Estimates, from a fitted model

At 300 K, Co(BiSe₂)₂ has an ML-estimated bulk modulus of 41 GPa. At 300 K, Zr6CuBi2 has an ML-estimated bulk modulus of 100 GPa.